# Learned estimates of DFT results for possibly hypothetical materials (not first-principles results)

With ML-r2SCAN+rVV10 with HSE06 band edges, we obtain for Co(0001) on a MgTiO3(0001) substrate an electron barrier height of 2.14 eV.
With ML-r2SCAN+rVV10 with HSE06 band edges, we obtain for Mg(0001) on a SrO-terminated SrTiO3(001) substrate an electron barrier height of 0.17 eV.